Machine-learning estimates, not calculations

Crystal & Space group & System & Theory & Migration barrier [eV] \\
\hline
GaAs & F-43m & Pd migration by the interstitial mechanism, zinc-blende, charge 0 & ML-r2SCAN & 0.29 \\
ZrSiO4 & I41/amd & S migration by the interstitial mechanism, zircon-type, charge 0 & estimated r2SCAN & 0.5 \\
3C-silicon carbide & - & diffusion of Si-site Ni via Si vacancies, q = +1 & ML-HSE06 & 5.26 \\
LaAlO3 & R-3c & Mo migration by the interstitial mechanism, rhombohedral, charge +4 & estimated r2SCAN & 2.39 \\
β-gallium oxide & - & diffusion of Ga-site Re via Ga vacancies, q = -2 & ML-estimated HSE06 & 2.84 \\
GeO2 & P42/mnm & B migration by the interstitial mechanism, rutile, charge +3 & ML-predicted r2SCAN & 1.04 \\
CdTe & F-43m & W migration by the vacancy mechanism, zinc-blende, on Cd's site, paired with a vacancy of Cd, charge -2 & ML-r2SCAN & 1.65 \\
rock-salt zirconium nitride & - & diffusion of Zr-site As via Zr vacancies & ML-estimated r2SCAN & 3.04 \\
polar orthorhombic hafnium oxide & - & Cu interstitial migration, q = 0 & ML-r2SCAN & 1.25 \\
germanium & - & Mn interstitial migration, q = +3 & ML-r2SCAN & 0.62 \\
TiO2 & I41/amd & Si migration by the interstitial mechanism, anatase, charge +2 & ML-HSE06 & 1.4 \\
In2O3 & Ia-3 & Sn migration by the interstitial mechanism, bixbyite, charge +2 & ML-predicted HSE06 & 1.33 \\